Surrogate-model predictions for known or invented materials (not first-principles results)

| crystal | symmetry | theory | remark | result |
|---|---|---|---|---|
| LaNi₂(111) (Fd-3m)/Cr₂O₃(0001) (R-3c) stack | - | ML-r2SCAN+rVV10 | this method failed a lab check | work of separation 2.83 J/m² |
| BaSc6NbN5O4 | C2/m | ML-r2SCAN meta-GGA | - | ΔHf -2.60 eV per atom |
| Mg₃Sc₂Si | #25 | ML-r2SCAN meta-GGA | - | electrical resistivity at 300 K 31.1 μΩ-cm |
| melt-quenched amorphous Se₀.₅Te₀.₄₁As₀.₀₉ | - | ML-r2SCAN+rVV10 | a learned potential made the glass | mass density 5.02 g/cm3 |